ML estimates for real and hypothetical materials.

| Compound | Space group | Theory | CBM effective mass [m_e] |
|---|---|---|---|
| F7FeSe | Cmcm | ML-r2SCAN+U | 16.1 |